Machine-learning estimates, not calculations

Q: What does ML-HSE give for Ga on C's site next to Mg on C's site in 3C-SiC (space group F-43m) (remark: shallow levels aren't counted)?
A: The transition level ε(1+/0) measured from the VBM is 1.01 eV.

Q: What does ML-predicted HSE give for P on Mg's site next to interstitial K in MgO (space group Fm-3m) (remark: shallow levels aren't counted)?
A: The transition level ε(2-/3-) measured from the VBM is 6.36 eV.

Q: What does estimated HSE give for a carbon–titanium defect pair (C(i)–Ti(Ga)) in wurtzite GaN (remark: shallow levels aren't counted)?
A: The transition level ε(3+/2+) measured from the VBM is 0.49 eV.

Task: estimate the estimated HSE result for Nb on Zr's site next to Ti on Zr's site in monoclinic ZrO2 (space group P21/c) (remark: shallow levels aren't counted).
Answer: transition level ε(0/1-) measured from the VBM 4 eV

Q: What does estimated HSE give for a gallium–fluorine defect pair (Ga(O)–F(O)) in α-BeO (remark: shallow levels aren't counted)?
A: The transition level ε(4+/3+) measured from the VBM is 1.89 eV.

Q: What does ML-HSE give for an iron–vacancy defect pair (Fe(i)–V(Ge)) in diamond-cubic Ge (space group #227) (remark: shallow levels aren't counted)?
A: The transition level ε(0/1-) measured from the VBM is 0.19 eV.

Q: What does ML-predicted HSE give for an oxygen–cadmium defect pair (O(Hf)–Cd(Hf)) in HfZrO4 (space group #7) (ordered alloy structure) (remark: shallow levels aren't counted)?
A: The transition level ε(6-/7-) measured from the VBM is 5.48 eV.

Task: estimate the surrogate HSE result for a titanium–bromine defect pair (Ti(B)–Br(N)) in zinc blende BN (remark: shallow levels aren't counted).
Answer: transition level ε(0/1-) measured from the VBM 5.42 eV

Q: What does estimated HSE give for a phosphorus–calcium defect pair (P(Se)–Ca(W)) in 2H-WSe2 (remark: shallow levels aren't counted)?
A: The transition level ε(1-/2-) measured from the VBM is 1.03 eV.

Task: estimate the ML-predicted HSE result for a zirconium–gallium defect pair (Zr(Zn)–Ga(O)) in wurtzite ZnO (remark: shallow levels aren't counted).
Answer: transition level ε(3+/1+) measured from the VBM 0.72 eV

Task: estimate the surrogate HSE result for a silicon–silicon defect pair (Si(i)–Si(i)) in diamond cubic Si (space group #227) (remark: shallow levels aren't counted).
Answer: transition level ε(1+/0) measured from the VBM 0.37 eV

Q: What does ML-estimated HSE give for a vacancy–tungsten defect pair (V(Ga)–W(Ga)) in β-Ga2O3 (space group #12) (remark: shallow levels aren't counted)?
A: The transition level ε(0/1-) measured from the VBM is 2.74 eV.

Q: What does ML-HSE give for a lithium–gallium defect pair (Li(Si)–Ga(Si)) in low quartz (SiO2) (remark: shallow levels aren't counted)?
A: The transition level ε(0/1-) measured from the VBM is 2.32 eV.

Q: What does estimated HSE give for a sodium–phosphorus defect pair (Na(i)–P(O)) in cubic In2O3 (remark: shallow levels aren't counted)?
A: The transition level ε(4+/2+) measured from the VBM is 1.34 eV.

Q: What does ML-HSE give for a scandium–iodine defect pair (Sc(Al)–I(O)) in rhombohedral perovskite LaAlO3 (remark: shallow levels aren't counted)?
A: The transition level ε(3+/1+) measured from the VBM is 0.72 eV.

Task: estimate the ML-estimated HSE result for a zinc–iodine defect pair (Zn(La)–I(O)) in hexagonal La2O3 (remark: shallow levels aren't counted).
Answer: transition level ε(4+/2+) measured from the VBM 0.78 eV

Q: What does ML-predicted HSE give for a cobalt–germanium defect pair (Co(i)–Ge(C)) in diamond (C) (remark: shallow levels aren't counted)?
A: The transition level ε(0/1-) measured from the VBM is 4.41 eV.

Q: What does estimated HSE give for an interstitial vanadium atom complexed with a substitutional tungsten impurity at the hafnium site in monoclinic HfO2 (remark: shallow levels aren't counted)?
A: The transition level ε(4+/3+) measured from the VBM is 2.18 eV.

Q: What does ML-predicted HSE give for a sodium–titanium defect pair (Na(i)–Ti(Al)) in α-Al2O3 (space group #167) (remark: shallow levels aren't counted)?
A: The transition level ε(0/2-) measured from the VBM is 7.86 eV.

Q: What does ML-predicted HSE give for a vacancy–tin defect pair (V(Si)–Sn(Si)) in β-Si3N4 (space group #176) (remark: shallow levels aren't counted)?
A: The transition level ε(3-/4-) measured from the VBM is 3.3 eV.

Q: What does ML-predicted HSE give for a sodium–tellurium defect pair (Na(i)–Te(P)) in 3C-GaP (remark: shallow levels aren't counted)?
A: The transition level ε(2+/0) measured from the VBM is 2.16 eV.

Task: estimate the ML-predicted HSE result for Li on W's site next to Mo on W's site in 2H-WS2 (space group P63/mmc) (remark: shallow levels aren't counted).
Answer: transition level ε(1-/2-) measured from the VBM 0.71 eV

Q: What does ML-predicted HSE give for a phosphorus–fluorine defect pair (P(Te)–F(Te)) in zinc blende CdTe (remark: shallow levels aren't counted)?
A: The transition level ε(2+/0) measured from the VBM is 0.01 eV.

Q: What does surrogate HSE give for an antimony–nitrogen defect pair (Sb(Si)–N(O)) in ZrSiO4 (space group #141) (remark: shallow levels aren't counted)?
A: The transition level ε(6+/5+) measured from the VBM is 0.39 eV.

Q: What does surrogate HSE give for a carbon–gallium defect pair (C(i)–Ga(O)) in anatase (TiO2) (remark: shallow levels aren't counted)?
A: The transition level ε(1+/1-) measured from the VBM is 3.39 eV.

Q: What does surrogate HSE give for a cobalt–tellurium defect pair (Co(i)–Te(Se)) in zinc blende ZnSe (space group #216) (remark: shallow levels aren't counted)?
A: The transition level ε(1+/0) measured from the VBM is 2.4 eV.

Task: estimate the estimated HSE result for a zirconium–arsenic defect pair (Zr(Ge)–As(Ge)) in argutite (GeO2) (remark: shallow levels aren't counted).
Answer: transition level ε(1+/1-) measured from the VBM 3.48 eV

Task: estimate the surrogate HSE result for a molybdenum–gallium defect pair (Mo(Al)–Ga(Al)) in wurtzite AlN (remark: shallow levels aren't counted).
Answer: transition level ε(1-/2-) measured from the VBM 5.56 eV

Task: estimate the surrogate HSE result for an oxygen–chlorine defect pair (O(i)–Cl(i)) in fluorite CaF2 (remark: shallow levels aren't counted).
Answer: transition level ε(0/1-) measured from the VBM 3.97 eV

Task: estimate the estimated HSE result for a manganese–arsenic defect pair (Mn(i)–As(In)) in InGaZnO4 (space group #10) (ordered alloy structure) (remark: shallow levels aren't counted).
Answer: transition level ε(6+/5+) measured from the VBM 0.05 eV